Properties predicted by machine learning for known or invented materials (not calculations):

With ML-r2SCAN+rVV10, we obtain for amorphous As0.18Sb0.49Te0.15S0.18 (remark: a learned potential made the glass) a formation energy of 0.01 eV/atom.
Calculations on amorphous Al49Y27Si13Hf11 oxide with ML-r2SCAN+rVV10 (remark: a learned potential made the glass) yield a formation energy of -3.43 eV/atom.
With ML-r2SCAN+rVV10, we obtain for amorphous Ta0.23B0.17C0.44N0.16 (2.996 g/cc) (remark: a learned potential made the glass) a formation energy of -0.01 eV/atom.
With ML-r2SCAN+rVV10, we obtain for amorphous La0.19Ge0.25S0.56 (remark: a learned potential made the glass) a formation energy of -1.05 eV/atom.
With ML-r2SCAN+rVV10, we obtain for amorphous Si85Mg11B4 oxynitride with 41% N (remark: a learned potential made the glass) a formation energy of -2.08 eV/atom.
Calculations on amorphous Sn0.64In0.26W0.06Zn0.04O1.89 with ML-r2SCAN+rVV10 (remark: a learned potential made the glass) yield a formation energy of -1.78 eV/atom.
With ML-r2SCAN+rVV10, we obtain for amorphous Si0.62Mg0.22Y0.16O1.7 (remark: a learned potential made the glass) a formation energy of -3.12 eV/atom.
Calculations on amorphous Si0.66Nb0.34O2.17 with ML-r2SCAN+rVV10 (remark: a learned potential made the glass) yield a formation energy of -2.91 eV/atom.
Calculations on amorphous Fe0.66Si0.21B0.13 with ML-DFT (r2SCAN) (remark: a learned potential made the glass) yield a formation energy of -0.06 eV/atom.
Calculations on amorphous Sn0.82Lu0.18O1.91 with ML-r2SCAN+rVV10 (remark: a learned potential made the glass) yield a formation energy of -2.06 eV/atom.
Calculations on amorphous W0.69Au0.09N0.22 with ML-DFT (r2SCAN) (remark: a learned potential made the glass) yield a formation energy of 0.22 eV/atom.
With ML-r2SCAN+rVV10, we obtain for amorphous hafnium silicon oxynitride (Si/(Hf+Si) = 0.46, N/(N+O) = 0.8) (remark: a learned potential made the glass) a formation energy of -1.79 eV/atom.
Calculations on amorphous silicon yttrium aluminum oxynitride (Y/(Si+Y+Al) = 0.32, Al/(Si+Y+Al) = 0.07, N/(N+O) = 0.15) with ML-r2SCAN+rVV10 (remark: a learned potential made the glass) yield a formation energy of -2.97 eV/atom.
With ML-r2SCAN+rVV10, we obtain for amorphous Ge0.26Si0.08Te0.19S0.47 (remark: a learned potential made the glass) a formation energy of -0.27 eV/atom.
With ML-r2SCAN+rVV10, we obtain for amorphous In0.57Zn0.32W0.11O1.505 (remark: a learned potential made the glass) a formation energy of -1.80 eV/atom.
With ML-r2SCAN+rVV10, we obtain for amorphous Si65Mg27Ca8 oxynitride with 20% N (remark: a learned potential made the glass) a formation energy of -2.61 eV/atom.
Calculations on amorphous Ge22Se58Te20 with ML-r2SCAN+rVV10 (remark: a learned potential made the glass) yield a formation energy of -0.10 eV/atom.
Calculations on amorphous In0.05Se0.58S0.37 with ML-r2SCAN+rVV10 (remark: a learned potential made the glass) yield a formation energy of 0.05 eV/atom.
Calculations on amorphous Ge0.2Te0.72Se0.08 with ML-r2SCAN+rVV10 (remark: a learned potential made the glass) yield a formation energy of 0.05 eV/atom.
With ML-DFT (r2SCAN), we obtain for amorphous La0.6Al0.25Zr0.15 (remark: a learned potential made the glass) a formation energy of -0.08 eV/atom.
Calculations on amorphous B0.62Si0.23Ga0.15O1.615 with ML-r2SCAN+rVV10 (remark: a learned potential made the glass) yield a formation energy of -2.54 eV/atom.
With ML-r2SCAN+rVV10, we obtain for amorphous Al0.57Ge0.25In0.18O1.625 (remark: a learned potential made the glass) a formation energy of -2.54 eV/atom.
Calculations on amorphous Fe62B15Co16Si7 with ML-DFT (r2SCAN) (remark: a learned potential made the glass) yield a formation energy of -0.01 eV/atom.
Calculations on amorphous Si0.49B0.33Ti0.18O1.835 with ML-r2SCAN+rVV10 (remark: a learned potential made the glass) yield a formation energy of -2.88 eV/atom.